Compound & Space group & System & Theory & Remark & Result \\
\hline
Pnma PdSi(101) on R3m InSe(0001) & - & - & ML-r2SCAN+rVV10 with HSE06 band edges & this method failed a lab check & Schottky barrier height for electrons 0.0 eV \\
K(110) on C(0001) (graphite structure) & - & - & ML-r2SCAN+rVV10 & this method failed a lab check & work of separation 0.5 J m-2 \\
AgZn on top of 3C-SiC(110) & - & - & ML-r2SCAN with HSE06 band edges & this method failed a lab check & Schottky barrier height for electrons 0.7 eV \\
cubic Ce$_6$Mg$_{23}$P & Fm$\bar{3}$m & - & ML-r²SCAN & - & G-modulus 24 GPa \\
film of cubic Sc$_2$O$_3$(100) on hexagonal ZnO(10$\bar{1}$0) & - & - & ML-r2SCAN+rVV10 with HSE06 band edges & - & VBO (Sc$_2$O$_3$ − ZnO) -0.6 eV \\
trigonal RbNaPH & P3m1 & - & ML-HSE & - & estimated energy band gap 2.0 eV \\
Si$_{0.65}$Te$_{0.21}$Ge$_{0.14}$ glass & - & - & ML-r2SCAN+rVV10 & a learned potential made the glass & formation energy 0.2 eV per atom \\
TbAgSe2 & P-421m & at 300 K & ML-r2SCAN+rVV10 & - & lattice thermal conductivity κ$_{pure}$ of isotopically pure material 1.4 W/(m·K) \\
NiAl(110) coating on ReO$_3$(110) (rhenium trioxide structure) & - & - & ML-r2SCAN+rVV10 & this method failed a lab check & work of separation 1.3 J m-2 \\
orthorhombic CsYSe$_4$ & Pnnm & chlorine at the selenium position & ML-HSE & further charges may be stable & (+/0) level relative to the valence band maximum 0.2 eV \\
orthorhombic MgAl$_2$Se$_4$ & Pnnm & - & ML-G0W0 with spin-orbit coupling & - & estimated energy band gap 3.6 eV \\
double perovskite Sr$_2$YRuO$_6$ & - & Sr_Y + Y_Sr antisite pair, charge: 0 & ML-r²SCAN & - & energy required to interchange two atoms on nearby lattice sites 1.6 eV \\
Gd2Ti3NiOs & Pm-3n & (211) surface & ML-r²SCAN & - & vacuum work function 3.2 eV \\
Sb(01$\bar{1}$2)/monolayer ZrSe$_2$ contact & - & - & ML-r2SCAN+rVV10 & - & unrelaxed interfacial cleavage energy 0.4 J m-2 \\
film of rhombohedral TlBiS$_2$(10$\bar{1}$4) on monoclinic LuNbO$_4$(110) & - & - & ML-r2SCAN+rVV10 with HSE06 band edges & - & VBO (TlBiS$_2$ − LuNbO$_4$) 2.6 eV \\
MgSnAsP & I212121 & Mn on As's site & ML-HSE & further charges may be stable & (+/0) level relative to the valence band maximum 0.3 eV \\